ML-r2SCAN+rVV10 with HSE06 band edges predicts that rhombohedral MgCO3(10-14) with a tetragonal AuI(001) overlayer has a valence band offset (AuI relative to MgCO3) of 3.4 eV.
ML-r2SCAN+rVV10 with HSE06 band edges gives trigonal Sm2O2S(01-11) with a hexagonal CuAlO2(11-20) overlayer (remark: 4f levels left out) a valence band offset (CuAlO2 relative to Sm2O2S) of 0.6 eV.
ML-r2SCAN+rVV10 with HSE06 band edges predicts that tetragonal PbF4(001) with a cubic GaSb(110) overlayer has a valence band offset (GaSb relative to PbF4) of 3.7 eV.
ML-r2SCAN+rVV10 with HSE06 band edges predicts that rhombohedral PrAlO3(01-12) with a monoclinic SrAl4O7(001) overlayer (remark: 4f levels left out) has a valence band offset (SrAl4O7 relative to PrAlO3) of -0.9 eV.
ML-r2SCAN+rVV10 with HSE06 band edges predicts that monoclinic AlGa3N4(010) [wurtzite (11-20)] with a HfO2(110) [Pca21] overlayer has a valence band offset (HfO2 relative to AlGa3N4) of -1.7 eV.
ML-r2SCAN+rVV10 with HSE06 band edges predicts that tetragonal CuInS2(101) with an orthorhombic YScO3(001) overlayer has a valence band offset (YScO3 relative to CuInS2) of -2.1 eV.
ML-r2SCAN+rVV10 with HSE06 band edges gives cubic NiO(100) with a trigonal Sm2O2S(01-11) overlayer (remark: 4f levels left out) a valence band offset (Sm2O2S relative to NiO) of -0.1 eV.
ML-r2SCAN+rVV10 with HSE06 band edges gives rhombohedral CdCN2(11-20) with a cubic C(111) overlayer a valence band offset (C relative to CdCN2) of 0.2 eV.